Estimates for ideal, clean interfaces

1. P6/mmm ZrB2(10-11) on Fm-3m ZrO2(110): ML-predicted r²SCAN+rVV10 (remark: this method failed a lab check: work of separation) work of separation 2.01 J m⁻²
2. Fm-3m BaTe(100) on P2/c InNbO4(010): ML-predicted r²SCAN+rVV10 work of separation 1.27 J m⁻²
3. Cu₂SnTe₃(010) [Imm2] deposited on niobium gallium carbide (0001) [P6₃/mmc]: ML-predicted r²SCAN+rVV10 work of separation 2.54 J m⁻²
4. F-43m HfPdSn(100) on Pm-3m KHgF3(100): ML-predicted r²SCAN+rVV10 work of separation 3.54 J m⁻²
5. Pm-3m Ca3PN(100) on I-42d SiO2(001): ML-predicted r²SCAN+rVV10 work of separation 3.19 J m⁻²
6. yttrium niobate (010) [C2/c] deposited on cesium zirconium chloride (100) [Fm-3m]: ML-predicted r²SCAN+rVV10 work of separation 0.24 J m⁻²
7. Pd₂B(110) [Pnnm] deposited on rubidium oxide (110) [Fm-3m]: ML-predicted r²SCAN+rVV10 (remark: this method failed a lab check: work of separation) work of separation 1.33 J m⁻²
8. trinickel silicide (110) [Pm-3m] deposited on disilicon dinitride oxide (110) [Cmc2₁]: ML-predicted r²SCAN+rVV10 (remark: this method failed a lab check: work of separation) work of separation 2.41 J m⁻²
9. nickel subsulfide (21-31) [R32] deposited on Zr₅Al₃C(10-11) [P6₃/mcm]: ML-predicted r²SCAN+rVV10 work of separation 2.96 J m⁻²
10. V₃B₄(001) [Immm] deposited on zirconium(10-10) [P6₃/mmc]: ML-predicted r²SCAN+rVV10 work of separation 4.6 J m⁻²
11. nickel monosilicide (001) [Pnma] deposited on PtSb(10-11) [P6₃/mmc]: ML-predicted r²SCAN+rVV10 work of separation 2.61 J m⁻²
12. Pnma SrRuO3(100) on P63/mmc Hf(0001): ML-predicted r²SCAN+rVV10 work of separation 4.53 J m⁻²
13. Cu₂CdSnTe₄(001) [I-42m] deposited on ruthenium diarsenide (101) [Pnnm]: ML-predicted r²SCAN+rVV10 work of separation 1.28 J m⁻²
14. platinum(110) [Fm-3m] deposited on yttrium sesquicarbide (110) [I-43d]: ML-predicted r²SCAN+rVV10 work of separation 4.65 J m⁻²
15. TmAu(100) [Pm-3m] deposited on silica(110) [I-42d]: ML-predicted r²SCAN+rVV10 (remark: this method failed a lab check: work of separation) work of separation 2.94 J m⁻²
16. palladium(111) [Fm-3m] deposited on LaMg(110) [Pm-3m]: ML-predicted r²SCAN+rVV10 work of separation 4.08 J m⁻²